Surrogate-model predictions

When a Be(Al)-Nᵢ pair in zinc-blende aluminium arsenide is calculated with ML-predicted HSE06 hybrid DFT, the binding energy (positive = bound) for Be(Al)¹⁻ + Nᵢ⁰ ⇌ (Be(Al)–Nᵢ)¹⁻ is 0.38 eV. We ran ML-HSE06 hybrid DFT on a Ni(Si)-Fᵢ pair in c-elemental silicon and found that its binding energy (positive = bound) for n-type limit, E_F = E_c is 0.68 eV. When Mg on Ge's site next to interstitial Co in α-quartz GeO2 [P3121] is calculated with surrogate HSE06 hybrid DFT, the binding energy (positive = bound) for Mg(Ge)¹⁻ + Coᵢ¹⁺ ⇌ (Mg(Ge)–Coᵢ)⁰ is 3.02 eV. When a Zn(W)-Mnᵢ pair in tungstenite (tungsten(IV) sulfide) [P6₃/mmc] is calculated with estimated HSE06 hybrid DFT, the binding energy (positive = bound) for Zn(W)¹⁻ + Mnᵢ²⁺ ⇌ (Zn(W)–Mnᵢ)¹⁺ is 1.94 eV. We ran ML-HSE06 hybrid DFT on a Fe(Zr)-Hf(Zr) pair in baddeleyite (zirconium(IV) oxide) and found that its binding energy (positive = bound) for neutral defects is 0.03 eV. We ran ML-estimated HSE06 hybrid DFT on a Cl(C)-P(Si) pair in 3C-carborundum (remark: shallow levels aren't counted) and found that its (1+/0) level relative to the valence band maximum is 2.14 eV. We ran estimated HSE06 hybrid DFT on a vacancy of W next to interstitial Li in 2H-WSe2 [P63/mmc] and found that its binding energy (positive = bound) for V(W)¹⁻ + Liᵢ¹⁺ ⇌ (V(W)–Liᵢ)⁰ is 0.69 eV. When a C(N)-Y(Ga) pair in alpha-gallium mononitride is calculated with estimated HSE06 hybrid DFT, the binding energy (positive = bound) for C(N)³⁺ + Y(Ga)⁰ + 2 h⁺ ⇌ (C(N)–Y(Ga))⁵⁺ is 0.85 eV.